Machine-learning estimates, not calculations

RbCaF3 (100) [Pm-3m]/CdS (11-20) [P63mc] interface
functional: ML-r2SCAN+rVV10
separation work: 0.44 J m⁻²

Mo2N (100) [I41/amd]/Al (110) [Fm-3m] interface
functional: ML-r2SCAN+rVV10
separation work: 2.35 J m⁻²

Sr (111) in contact with rock salt-type TiC (001)
functional: ML-r2SCAN+rVV10
remark: this method has passed no lab check, and failed one on pairs that react
ideal work of separation (W_sep): 1.4 J m⁻²

ZrH2 (101) [I4/mmm]/Pt2Ge3 (001) [Pnma] interface
functional: ML-r2SCAN+rVV10
separation work: 2.21 J m⁻²

ZrS2 (0001) [P-3m1]/PtS (110) [P42/mmc] interface
functional: ML-r2SCAN+rVV10
separation work: 0.61 J m⁻²

CuAu (101) in contact with C (111) (diamond type)
functional: ML-r2SCAN+rVV10
remark: this method failed its lab check
ideal work of separation (W_sep): 1.17 J m⁻²

YAg (100) [Pm-3m]/Cu (111) [Fm-3m] interface
functional: ML-r2SCAN+rVV10
separation work: 2.96 J m⁻²

P-6m2 LiPd(10-10) on P4/nmm Bi2OS2(001)
functional: ML-r2SCAN+rVV10
remark: this method failed a lab check: work of separation
separation work: 1.33 J m⁻²

FePd (101) [P4/mmm]/IrGe4 (0001) [P3121] interface
functional: ML-r2SCAN+rVV10
separation work: 2.72 J m⁻²

P63/mmc V2GaC(0001) on P-6m2 TaN(11-20)
functional: ML-r2SCAN+rVV10
separation work: 4.85 J m⁻²

InP (111)B [F-43m]/Sb2TeSe2 (0001) [R3m] interface
functional: ML-r2SCAN+rVV10
separation work: 0.34 J m⁻²

Cu3Ge (001) [Pmmn]/ZnO (0001)B [P63mc] interface
functional: ML-r2SCAN+rVV10
remark: this method failed a lab check: work of separation
separation work: 1.48 J m⁻²

Ag(111) on Re-ended ReB2(0001) (rhenium diboride structure)
functional: ML-r2SCAN+rVV10
remark: this method has passed no lab check, and failed one on pairs that react
ideal work of separation (W_sep): 2.98 J m⁻²

P4/mmm CoPt(001) on Cm ScAl3N4(010) [wurtzite (11-20)]
functional: ML-r2SCAN+rVV10
remark: this method failed a lab check: work of separation
separation work: 2.33 J m⁻²

P63/mmc RhTe(10-10) on P-3m1 Sm2O2Se(01-11)
functional: ML-r2SCAN+rVV10
remark: this method failed a lab check: work of separation
separation work: 0.35 J m⁻²

Fm-3m YP(100) on P-6m2 LiPd(10-10)
functional: ML-r2SCAN+rVV10
separation work: 2.31 J m⁻²

NdZn (100) [Pm-3m]/SrSn (001) [Cmcm] interface
functional: ML-r2SCAN+rVV10
separation work: 1.46 J m⁻²

CaGa2As2 (10-14) [R-3m]/Cu2ZnSiS4 (110) [Pmn21] interface
functional: ML-r2SCAN+rVV10
separation work: 0.51 J m⁻²

Nb (110) [Im-3m]/NiAs (10-10) [P63/mmc] interface
functional: ML-r2SCAN+rVV10
separation work: 3.31 J m⁻²

P63/mmc Hf3Al3C5(0001) on I-42d SiO2(101)
functional: ML-r2SCAN+rVV10
remark: this method failed a lab check: work of separation
separation work: 2.69 J m⁻²

Cr5B3 (001) [I4/mcm]/Gd2BiO2 (001) [I4/mmm] interface
functional: ML-r2SCAN+rVV10
separation work: 3.83 J m⁻²

La (001) in contact with spinel-type MgAl2O4 (001)
functional: ML-r2SCAN+rVV10
remark: this method failed a lab check: a work of adhesion's change between two substrates
ideal work of separation (W_sep): 0.72 J m⁻²

Ni2B (110) [I4/mcm]/LiPb (01-12) [R-3m] interface
functional: ML-r2SCAN+rVV10
separation work: 2.44 J m⁻²

P4/mmm CuAu(001) on P4/mmm NbIr(101)
functional: ML-r2SCAN+rVV10
separation work: 3.81 J m⁻²